Neural-network predictions for possibly hypothetical materials:

NaRhSn [No. 62]; ML-HSE; predicted band gap Eg: 0.00 eV
Sr4Zn2MoWO12 [No. 4]; ML-r²SCAN; electronic dielectric constant: 4.62
hexagonal Hf(10-11)/cubic CaO(100) Schottky contact; ML-r2SCAN+rVV10 with HSE06 band edges (remark: this method failed a lab check); electron Schottky barrier: 0.75 eV
In0.5Ga0.5As/In0.5625Al0.1875Ga0.25As (substrate: Ge(110)); ML-HSE06 + SOC (remark: this method failed a lab check); VBO (In0.5Ga0.5As relative to In0.5625Al0.1875Ga0.25As): 0.09 eV
Cu2ZnSiFe2Se2(110) surface [No. 5]; ML-RPBE; RPBE adsorption energy of H: 0.04 eV
amorphous SiO2/HfO2 with a mixed-oxide dipole layer (50% Ga, 50% La); ML-r²SCAN (remark: a learned potential made the glass; this method failed a lab check; the HfO2 is largely crystalline); threshold-voltage change (ΔVTH): -0.357 V
La2Ti2SiO9 [C2/m], Y on La's site; ML-DD-RSH-CAM (remark: further charges may be stable); transition level ε(0/+1) measured from the VBM: 1.51 eV
LaCaPt4 [No. 216]; ML-r²SCAN; Drude plasma frequency: 4.26 eV
AlAs0.6875Sb0.3125/Al0.125Ga0.875As (substrate: GaAs(001)); ML-HSE06 + SOC (remark: this method failed a lab check); VBO (AlAs0.6875Sb0.3125 relative to Al0.125Ga0.875As): 0.12 eV
K2UO2Br4 [C2/m]; ML-r2SCAN+rVV10; hole effective mass mp*: 2.80 mₑ
Ag6Sn6HgAu6 [R-3]; ML-r2SCAN+rVV10; shear modulus: 19.2 GPa
Zn3Cu7AgSb4Se14 [P21]; ML-r2SCAN+rVV10; ΔHf: -0.33 eV per atom